Estimates for ideal, clean interfaces

Calculations on HfSi(001) [Pnma] deposited on Pt2Ge3(100) [Pnma] with surrogate r²SCAN+rVV10 yield a work of separation of 2.9 J/m².

Calculations on SrCaGe(001) [Pnma] deposited on CdAs2(100) [I4122] with surrogate r²SCAN+rVV10 yield a work of separation of 1.8 J/m².

With surrogate r²SCAN+rVV10, we obtain for BaMoO3(100) [Pm-3m] deposited on NbRu(101) [P4/mmm] a work of separation of 3.2 J/m².

With surrogate r²SCAN+rVV10, we obtain for Nb3Si2(100) [P4/mbm] deposited on Zr9S2(001) [I41/amd] a work of separation of 3.9 J/m².

With surrogate r²SCAN+rVV10, we obtain for LaPd3(100) [Pm-3m] deposited on MoC(10-10) [P-6m2] a work of separation of 4 J/m².

With surrogate r²SCAN+rVV10, we obtain for Os(10-11) [P63/mmc] deposited on Co3O4(111) [Fd-3m] (remark: this method failed a lab check: work of separation) a work of separation of 3.4 J/m².

With surrogate r²SCAN+rVV10, we obtain for Na(111) [Im-3m] deposited on CuAl(001) [C2/m] a work of separation of 1.5 J/m².

Calculations on PrPt2(100) [Fd-3m] deposited on PtSe2(0001) [P-3m1] with surrogate r²SCAN+rVV10 yield a work of separation of 1.5 J/m².